Estimated by a model fitted to DFT

* CaF2 in Fm-3m, interstitial Sc carrying total charge +3, fluorite-type: ML-estimated HSE06 energy barrier for diffusion (excluding formation) 2.68 eV
* hexagonal GaN, nearest-neighbor pair of a C_i interstitial and zirconium at a gallium site: surrogate HSE06 charge-conserving binding energy for Zr_Ga(+1) + C_i(-1) → Zr_Ga–C_i(0) 1.26 eV
* wurtzite AlN, Ba on Al's site next to Hf on Al's site: surrogate HSE06 (remark: shallow levels aren't counted) energy of the +2/+1 transition above the valence band top 0.65 eV
* HfSiO4 in I41/amd, Mn migration by the interstitial mechanism, zircon-type, charge 0: ML-r2SCAN migration barrier 0.58 eV
* TiO2, interstitially diffusing Mo, q = +6, rutile: ML-predicted HSE06 energy barrier for diffusion (excluding formation) 1.29 eV
* cubic Y2O3, C at a site normally held by O directly beside one Na atom in place of a host Y atom: surrogate HSE06 equilibrium binding energy at mid-gap 3.23 eV
* SiC, La_i in the +1 charge state, 4H: surrogate HSE06 migration barrier 2.12 eV
* ZrO2 in P21/c, vanadium migration by the interstitial mechanism, monoclinic, charge +5: estimated r2SCAN migration barrier 2.01 eV